Surrogate-model predictions

* wurtzite AlN (space group No. 186), substitutional manganese on the aluminum site next to the oxygen interstitial: ML-predicted HSE06 pairing energy (positive if bound) for neutral pair from neutral constituents 0.86 eV
* 2H-MoS2 (space group No. 194), substitutional carbon on the sulfur site next to substitutional hafnium on the molybdenum site: surrogate HSE06 pairing energy (positive if bound) for Fermi level at the conduction band minimum -0.71 eV